Machine-learning estimates, not calculations

At the estimated r²SCAN+rVV10 level, ScPt3(110) deposited on Ti(10-10) shows a work of separation of 5.8 J/m².
According to estimated r²SCAN+rVV10, HfTe3(001) deposited on hexagonal La(0001) has a work of separation of 2.1 J/m².
At the estimated r²SCAN+rVV10 level, Nb2Se(001) deposited on β-W(110) shows a work of separation of 3 J/m².
According to estimated r²SCAN+rVV10, Ag(110) deposited on RbLuO2(10-14) (remark: this method failed a lab check: work of separation) has a work of separation of 0.6 J/m².
At the estimated r²SCAN+rVV10 level, Ag(111) deposited on Bi2Al4O9(010) (remark: this method failed a lab check: work of separation) shows a work of separation of 0.3 J/m².
At the estimated r²SCAN+rVV10 level, BaMoO3(110) deposited on LaLuO3(100) (remark: this method failed a lab check: work of separation) shows a work of separation of 2.7 J/m².
According to estimated r²SCAN+rVV10, HfW2(100) deposited on NiS(11-20) has a work of separation of 4.2 J/m².
At the estimated r²SCAN+rVV10 level, P-6m2 TaN(10-11) on P-3m1 MgBe2N2(0001) (remark: this method failed a lab check: work of separation) shows a work of separation of 1.9 J/m².
At the estimated r²SCAN+rVV10 level, TiTe2(0001) deposited on Ga3PO7(11-20) (remark: this method failed a lab check: work of separation) shows a work of separation of 0.3 J/m².
According to estimated r²SCAN+rVV10, Fd-3m LiZn(110) on Fm-3m ThSe(100) has a work of separation of 1 J/m².
At the estimated r²SCAN+rVV10 level, BaGeO3(001) deposited on SiSe2(100) shows a work of separation of 0.2 J/m².
According to estimated r²SCAN+rVV10, P-6m2 MoC(11-20) on P-3m1 Ti2O(10-10) has a work of separation of 5.8 J/m².
According to estimated r²SCAN+rVV10, I41md NbAs(101) on Cmcm CaTi2O4(010) has a work of separation of 2 J/m².
According to estimated r²SCAN+rVV10, NiMnSb(111) deposited on Ba2BiSbO6(0001) (remark: this method failed a lab check: work of separation) has a work of separation of 1.9 J/m².
At the estimated r²SCAN+rVV10 level, KLaO2(10-14) deposited on monoclinic BiVO4(010) shows a work of separation of 1.1 J/m².
At the estimated r²SCAN+rVV10 level, InBi(001) deposited on TiAl3(101) shows a work of separation of 1.4 J/m².
According to estimated r²SCAN+rVV10, Ni3S2(01-12) deposited on PdTe2(0001) has a work of separation of 1.5 J/m².
According to estimated r²SCAN+rVV10, ZrRu(110) deposited on ThRh3(110) has a work of separation of 4.4 J/m².
At the estimated r²SCAN+rVV10 level, Co2AlSi2(0001) deposited on Nd(0001) shows a work of separation of 3.8 J/m².
At the estimated r²SCAN+rVV10 level, hexagonal GaN(11-20) deposited on ZrS3(001) shows a work of separation of 0.3 J/m².
According to estimated r²SCAN+rVV10, MgAu(100) deposited on AuSn(10-10) has a work of separation of 1.7 J/m².
At the estimated r²SCAN+rVV10 level, PdGa(100) deposited on Co2AlSi2(11-20) shows a work of separation of 2.5 J/m².
According to estimated r²SCAN+rVV10, PbTe(100) deposited on InBr(010) has a work of separation of 0.4 J/m².
According to estimated r²SCAN+rVV10, MoSi2(110) covered by RuAl(110) (remark: this method has passed no lab check, and failed one on pairs that react) has a work of separation of 4.5 J/m².